Estimates, from a fitted model

Columns: ML-estimated relative permittivity; ML-estimated band gap [electron volts]; ML-estimated heat conductivity [W/(m K)]; ML-estimated average atomic volume [Å³]
Y3Ga2Al3O12 is 11.2, 5.8, 6.9, 11.06
Si₀.₁₁TePb₀.₈₉ is 321, 0.38, 1.4, 32.6
Y₃.₅₆Nb₀.₄₄O₆.₉₁ is 19.8, 2.5, 3.0, 13.57
Ga2 Mg4 Mo3 O16 is 7.5, 4.1, 2.2, 13.36
Al₀.₈B₀.₂N is 9.7, 5.9, 13, 9.71
H2 N2 O5 Sr1 is 5.5, 4.2, 1.5, 12.06
Lu2 O9 V2 Zn1 is 12.0, 3.0, 2.4, 12.53
InSb₀.₉₉N₀.₀₁ is 16.9, 0.13, 9, 33.9
RbBaF3 is 8.3, 9.9, 1.9, 22.0
Li2.94Na0.06NbO4 is 16.2, 4.5, 2.1, 9.42
Ba₀.₈Cd₀.₂F₂ is 9.6, 7.9, 1.8, 17.73
RbYF4 is 6.8, 10.5, 2.5, 16.74
Ba2 Mg3 Nb4 O15 is 31.0, 3.9, 1.6, 12.54
Nb₀.₀₁Ta₀.₉₉Br₅ is 6.3, 2.3, 0.75, 31.2
Ca3 O9 Si2 Ti1 is 17.9, 4.1, 2.7, 12.51
Mn₂.₇₄Co₀.₂₆TeO₆ is 13.0, 2.6, 3.2, 11.90
O4 Rb1 Sr1 V1 is 9.7, 3.8, 1.8, 16.80
Br2 O15 S4 is 5.9, 3.7, 2.1, 15.18
As2 Ge1 Mg1 is 12.2, 1.5, 8, 24.3
F5Sb is 4.89, 6.4, 2.6, 15.06
Be₀.₃₈Ca₀.₆₂O is 10.9, 6.9, 6.3, 11.87
Ba3 Ni1 O4 is 19.8, 2.3, 1.5, 18.08
Ca4LaTl3O10 is 18.2, 2.8, 1.6, 14.55
Dy₁.₂₄La₀.₇₆Zr₂O₇ is 29.9, 4.9, 1.5, 13.62
K1 Nd1 O7 P2 is 8.4, 6.8, 1.3, 14.30
orthorhombic Li2 O4 P1 Rb1 (space group Pmn2₁, orthorhombic) is 6.6, 7.2, 1.7, 12.66
Ga₀.₅Fe₁.₅O₃ is 18.6, 2.2, 8, 10.29
H2 Hf1 O6 Se1 is 9.5, 4.8, 2.6, 11.82
Ga3 N11 Si6 is 8.8, 4.8, 22, 10.89
LiNdMgNb2O8 is 24.6, 4.1, 1.6, 11.75
GdAgTe2 is 18.2, 1.1, 0.9, 29.2
BaLiSnO5 is 10.9, 3.7, 2.5, 14.23